| Crystal | Space group | Case | Functional | Result |
|---|---|---|---|---|
| triclinic TeBr2 (tellurium dibromide) | P-1 | - | ML-r²SCAN+rVV10 shifted to the HSE06 gap | estimated onset energy in excess of the band gap E_g 0.152 eV |
| orthorhombic AlCuSeTe | I2_12_12_1 | neutral V_Te defect, Te-rich | ML-r2SCAN | variation of the total magnetic moment 0.00 μ_B |